Surrogate-model predictions

Calculations on the Na<sub>i</sub>–Ba<sub>Hf</sub> center in monoclinic hafnium(IV) oxide with ML-HSE06 (remark: shallow levels aren't counted) yield a (+/-) transition level below the conduction band of 4.3 eV.